Predictions of a model fitted to DFT for possibly hypothetical materials (not first-principles results).

We ran ML-r²SCAN+rVV10 on amorphous B20.4Si10Zn9.6O60.1 (remark: a learned potential made the glass) and found that its density is 2.72 g/cm³. We ran ML-r²SCAN+rVV10 on the bismuth (0001)/1L-MoTe2 contact and found that its unrelaxed work of separation is 0.30 J/m². We ran ML-HSE06 on Pb2Mn3O8 (lead manganese oxide) in R-3m and found that its electronic permittivity is 5.83. We ran an ML model of the study of a defect (r²SCAN, against HSE06's band edges) on interstitial H in AgCu2TaTe4 in P-42m (remark: further charges may be stable) and found that its defect's formation energy in mid-gap, under the growth that favours it is 1.84 eV. When Ti2Ir2BiAs (titanium iridium bismuth arsenide) in Pm is calculated with ML-r2SCAN, the electronic permittivity by r2SCAN is 18.8. When YRuAl4Si2 in P4/mmm is calculated with ML-r2SCAN, the plasma frequency is 3.76 eV. When amorphous B15.8Al12.7Si10O58.3N3.1 is calculated with ML-r2SCAN (remark: a learned potential made the glass), the static dielectric constant is 4.88. When an O-for-P substitution in ZnSnP2 (zinc tin phosphide) in I-42d is calculated with ML-HSE06 (remark: further charges may be stable), the transition level above valence band (0/-1) is 0.98 eV. We ran ML-r²SCAN+rVV10 on HfIrSiTe6 in P2/m and found that its formation energy is -0.42 eV per atom. When a La-for-Ba substitution in Ba2IrPuO6 (barium iridium plutonium oxide) in P63/mmc is calculated with an ML model of the study of a defect (r²SCAN, against HSE06's band edges) (remark: further charges may be stable), the defect's formation energy in mid-gap, under the growth that favours it is 0.49 eV. When a Cl-for-O substitution in LaAlO3 (lanthanum aluminum oxide) in R-3c is calculated with ML-HSE06 (remark: further charges may be stable), the transition level above valence band (0/-1) is 5.56 eV. We ran ML-r²SCAN+rVV10 on aluminum (111) on Cu6Sn5 (001) (remark: this method failed a lab check) and found that its work of separation is 1.86 J/m². When Rh3N2Ge2 in C2/m is calculated with ML-HSE06, the predicted band gap is 0.00 eV. When a (0001) slab of TaNbSe4 (tantalum niobium selenide) in P-6m2 is calculated with ML-r²SCAN+rVV10, the work function is 5.64 eV. When fergusonite NbYbO4 is calculated with ML-r2SCAN (remark: without LO-TO splitting), the highest zone-center phonon frequency is 794 cm⁻¹. We ran ML-r²SCAN+rVV10 on MgCe2SrRb4I16 in P2 and found that its formation energy is -1.51 eV per atom.